Surrogate-model predictions

At the ML-estimated HSE06 level, substitutional Pd on the Si sublattice next to a Be_i interstitial in diamond cubic Si (space group Fd-3m) shows a charge-conserving binding energy for Pd_Si(0) + Be_i(+2) → Pd_Si–Be_i(+2) of 0.7 eV.